ML estimates for materials that may not exist (not simulated directly):

[ML-r2SCAN, quasi-harmonic to first order] PbBeO3 (R3c): αV/3 at 300 K (r2SCAN) = 7.5 ×10⁻⁶ K⁻¹